Values estimated by a neural network for possibly hypothetical materials (not first-principles results).

Within ML-DFT-r2SCAN, Mg3Al2P4 (space group P-42m) is found to have a formation energy of -0.67 eV/atom.
Within ML-r2SCAN+rVV10, PtTe/InSe monolayer is found to have a rigid work of separation of 0.31 J m-2.
ZrBaAs2 (space group I-42d) was studied in ML-HSEsol (remark: without LO-TO splitting), where its highest optical phonon frequency at Γ equals 269 cm^-1.
A dilute As solute in Zr (space group P6_3/mmc) was studied in ML-DFT-r2SCAN, where its dissolution energy from the elemental solute equals -1.45 eV.
PbGaTaO5 (space group Cm) was studied in ML-DFT-r2SCAN, where its me* equals 0.94 m_e.
Within ML-DFT-r2SCAN, AcYO2Se (space group P4mm) is found to have an effective hole mass of 1.10 m_e.
Within ML-DFT-r2SCAN, the (31-2) surface plane of Al4Mg2Sr3 (space group C2/m) is found to have a γ_surf of 0.71 J m-2.
Within ML-DFT-r2SCAN, La3Pb on top of amorphous SiO2 (remark: a learned potential made the glass) is found to have an unrelaxed work of adhesion of 2.39 J m-2.
Within ML-r2SCAN+rVV10, C30H24Cl2N8O2 (space group P-1) is found to have a formation energy of -0.03 eV/atom.
the InGaP2(110)–ScPd interface was studied in ML-DFT-r2SCAN, where its interfacial energy σ equals -0.28 J m-2.
A neutral Pt vacancy in VCr2Pt9 (space group P4/mmm) (Pt-rich) was studied in ML-DFT-r2SCAN, where its ΔEf equals 1.50 eV.
Within ML-DFT-r2SCAN, Ga2Rh3Mn3 (space group Pmmm) is found to have a formation energy of -0.54 eV/atom.
Ga14H15C7N3Cl2F (space group P2_1/c) was studied in ML-r2SCAN and r2SCAN+rVV10, where its electronic dielectric constant equals 4.08.
the ZnO(0001)–Ti3Ir interface was studied in ML-r2SCAN with HSE06 band edges (remark: this method failed a lab check), where its n-type barrier height equals -0.60 eV.
amorphous GeSiTeSe (atomic ratio Ge:Si:Te:Se = 21:24:28:27) was studied in ML-r2SCAN+D3 (remark: a learned potential made the glass), where its energy of formation equals -0.08 eV/atom.
Within ML-r2SCAN+rVV10 and PBEsol+U, Bi2SiS5 (space group P2_1) is found to have a static dielectric constant κ of 32.2.